# Values estimated by a neural network for real and hypothetical materials (not calculations)

ML-r2SCAN+rVV10 with HSE06 band edges run on YSbSe3 (space group P21/m), Sn at the Sb position (Sn_Sb), optimal growth conditions for forming the defect (remark: further charges may be stable) finished: formation energy with the Fermi level at midgap = 0.0 eV